Na₂ThN₂ [C2, No. 5], (101̄) slab, from the bulk band edges
functional: ML-DFT-r2SCAN
valence band maximum below the vacuum level: 2.50 eV

Sr3Nb2O8 [R-3m], (0001) surface, from the bulk band edges
functional: ML-DFT-r2SCAN
valence band maximum below the vacuum level: 4.69 eV

CaPr₂PdO₅ [P4/mbm, No. 127], (311) slab, from the bulk band edges
functional: ML-DFT-r2SCAN
remark: 4f levels left out
valence band maximum below the vacuum level: 4.73 eV

Gd₂ZrO₅ [Cmcm, No. 63], (010) slab, from the bulk band edges
functional: ML-r²SCAN+U
valence band maximum below the vacuum level: 6.23 eV

DyBO₂Se [Cmc2₁, No. 36], (010) slab, from the bulk band edges
functional: ML-DFT-r2SCAN
remark: 4f levels left out
valence band maximum below the vacuum level: 6.22 eV

CsSbBrF₃ [Pm, No. 6], (112̄) slab, from the bulk band edges
functional: ML-DFT-HSE06
valence band maximum below the vacuum level: 6.88 eV

C₁₀H₁₂N₂O₂ [P1̄, No. 2], (001) slab, from the bulk band edges
functional: ML-DFT-HSE06
valence band maximum below the vacuum level: 5.83 eV

C₂₄H₂₆Cr [P1̄, No. 2], (001) slab, from the bulk band edges
functional: ML-DFT-HSE06
valence band maximum below the vacuum level: 4.39 eV

Ti₄Sn₅O₁₈ [P321, No. 150], (303̄2) slab, from the bulk band edges
functional: ML-DFT-r2SCAN
valence band maximum below the vacuum level: 7.85 eV

Na₂CaNpO₄ [P2/m, No. 10], (102̄) slab, from the bulk band edges
functional: ML-DFT-r2SCAN
valence band maximum below the vacuum level: 2.73 eV

LaCoO₃ [Pnma, No. 62], (001) slab, from the bulk band edges
functional: ML-DFT-HSE06
valence band maximum below the vacuum level: 6.73 eV

CuAu₂Cl₈ [P2₁/c, No. 14], (100) slab, from the bulk band edges
functional: ML-DFT-HSE06
valence band maximum below the vacuum level: 8.42 eV